Formula; Symmetry; Case; Theory; Result
(001) tetragonal In11Zn14Al14Rb8Si7 surface; P4mm; -; ML-RPBE; ΔE_ads(CH3) at the RPBE level 0.9 eV
monoclinic cadmium germanium phosphide (CdGeP2); P21; (001) surface plane; an ML model of the study of adsorption in HSE06+D4 (starting from r2SCAN+rVV10's structures); adsorption energy of oxygen from HSE06 with the D4 dispersion correction 0.4 eV
(14-50) rhombohedral Au4Y3 surface; R-3; -; ML-r2SCAN; H adsorption energy (r2SCAN) -0.6 eV
PrCoB4Ru3; C2/c; (100) surface; ML-r2SCAN; r2SCAN-calculated adsorption energy E_ads for H2O -1.0 eV
(11-22) trigonal HfFeTe2 surface; P3m1; -; ML-r2SCAN; H adsorption energy (r2SCAN) -0.3 eV
(010) orthorhombic RhLa3C4 surface; Immm; -; an ML model of the study of adsorption in HSE06+D4 (starting from r2SCAN+rVV10's structures); adsorption energy of sulfur from HSE06 with the D4 dispersion correction -2.8 eV
OsFe2; P63/mmc; (0001) surface; ML-RPBE; ΔE_ads(CO) at the RPBE level -1.8 eV
ZrSn2; P6222; (11-21) surface; an ML model of the study of adsorption in HSE06+D4 (starting from r2SCAN's structures); adsorption energy E_ads of CO calculated using HSE06 with the D4 dispersion correction -1.8 eV
(101) tetragonal Zn2Y3Mg2 surface; I4/mmm; -; ML-r2SCAN; r2SCAN-calculated adsorption energy E_ads for OH -2.6 eV
(010) orthorhombic Al2NiMg surface; Cmcm; -; ML-BEEF-vdW, on RPBE's structures; E_ads of CO (BEEF-vdW) -0.8 eV
(100) monoclinic Bi3Pt2Sb surface; P21; -; ML-r2SCAN; r2SCAN-calculated adsorption energy E_ads for CO -0.9 eV
(10-1) monoclinic PtSr2Ge surface; P21/m; -; ML-RPBE; ΔE_ads(CO) at the RPBE level -1.4 eV
(301) tetragonal Pd5Fe4 surface; I4/mmm; -; ML-BEEF-vdW, on RPBE's structures; E_ads of CO (BEEF-vdW) -1.2 eV
(211) cubic AlCoNi2 surface; Fm-3m; -; an ML model of the study of adsorption in HSE06 (starting from r2SCAN+rVV10's structures); hybrid-DFT (HSE06) adsorption energy for *O -0.5 eV
(100) tetragonal HfInLiS4 surface; P4122; -; ML-RPBE; N adsorption energy (RPBE) 1.7 eV
(10-1) monoclinic Au8ThPd2La4 surface; P2; -; an ML model of the study of adsorption in HSE06+D4 (starting from r2SCAN's structures); adsorption energy of oxygen from HSE06 with the D4 dispersion correction -1.8 eV